Estimates from a network trained on simulations for materials that may not exist (not calculations)

Q: What does ML-r²SCAN+rVV10 give for the (-212) surface of SrZrAuO2S [P-1] (from the bulk band edges)?
A: The IP is 4.2 eV.

Task: estimate the ML-HSE result for the (110) surface of Cs4CrBi2N2O13 [Cm] (from the bulk band edges).
Answer: IP 5.8 eV

Task: estimate the ML-HSE result for the MnNa2O8S2(001) surface [C2/c] (from the bulk band edges).
Answer: IP 6.8 eV

Q: What does ML-r²SCAN+rVV10 give for the Bi2CsF7(010) surface [P-1] (from the bulk band edges)?
A: The IP is 7.2 eV.